Estimates, from a fitted model

For each compound: ML-estimated band-gap energy [eV]; ML-estimated maximum zone-centre phonon frequency [cm-1]; ML-estimated θ_D [K]; ML-estimated thermal conductivity [W m⁻¹ K⁻¹]; ML-estimated bulk modulus [GPa]
RbFeI$_{3}$ is 2.38 199 116 0.66 14.3
BaAgSeF is 2.49 253 229 1.24 53
GaNaSe8Ti3 is 0.72 337 221 0.72 38.8
K$_{2}$AuAsSe$_{4}$ is 1.52 286 150 0.59 17.8
PSe$_{3}$Ag$_{3}$ (R3c, no. 161) is 2.01 378 129 0.315 29.3
Rb$_{3}$V$_{3}$PdO$_{6}$F$_{8}$ is 1.94 990 255 1.12 29.6
Dy$_{0.7}$Sm$_{0.3}$CrO$_{3}$ is 3.05 715 528 3.17 198
In$_{1.3}$Sc$_{0.7}$O$_{3}$ is 3.88 671 486 8.6 180